Surrogate-model predictions for known or invented materials (not simulated directly):

ML-DFT-r2SCAN run on C3 Mn1 Y3 (space group Cmcm) (remark: without LO-TO splitting) finished: highest-frequency Γ mode without LO–TO splitting = 708 cm^-1
ML-r2SCAN with HSE06 band edges run on sodium silicide (space group C2/c), Bi at the Si position (BiSi), at the allowed chemical potentials that minimize its formation energy (remark: further charges may be stable) finished: formation energy for E_F in the middle of the band gap = 1.36 eV
ML-r2SCAN+rVV10 run on Pb1 S6 Y3(130) surface (space group Cmc2_1) finished: work function φ = 5.44 eV
ML-DFT-r2SCAN run on B2 Te3 (space group Cmcm) finished: r2SCAN high-frequency relative permittivity = 8.02